These calculated values have been blurred a little, so none is exact

Compound  Space group  Case  Functional  Remark  Result
3C-SiC  -  V_Si vacancy beside a N_C substitution  approximate HSE06  v_Si can rearrange into a lower defect  association energy for N_C(+1) + v_Si(-1) + e⁻ → N_C–v_Si(-1) 2.25 eV
α-Al2O3  R-3c  complex of Mg substituting for Al and a Cu_i interstitial  approximate HSE06  Mg_Al–Cu_i(+2) can rearrange into a lower defect; Mg_Al–Cu_i can rearrange into a lower defect  fixed-charge binding energy for Mg_Al(-1) + Cu_i(+3) → Mg_Al–Cu_i(+2) 1.6 eV
polar orthorhombic HfO2  -  O monovacancy adjacent to F substituting for O  approximate HSE06  -  binding energy (positive if they attract) (F_O(+1) + v_O(-2) → F_O–v_O(-1)) 0.19 eV
w-AlN  -  nearest-neighbor pair of lithium on the aluminum site and a carbon atom occupying a nitrogen site  approximate HSE06  C_N–Li_Al(+2) has rearranged away from the named sites; C_N–Li_Al can rearrange into a lower defect  defect-pair binding energy for C_N(+1) + Li_Al(+1) → C_N–Li_Al(+2) 4.19 eV
β-Ga2O3  -  Li-on-Ga substitution adjacent to Al on the Ga sublattice  approximate HSE06  -  energy gain upon Al_Ga(0) + Li_Ga(-1) → Al_Ga–Li_Ga(-1) 0.31 eV
silicon  -  B_Si-F_i complex  approximate HSE06  -  binding energy when E_F lies at mid-gap 0.85 eV